ML-hybrid DFT (HSE06) gives Pt2SnSe3 (P-3m1) a predicted Eg of 0.0 eV. ML-hybrid DFT (HSE06) gives Sc8PTe3Se3 (Imm2) a predicted Eg of 0.0 eV.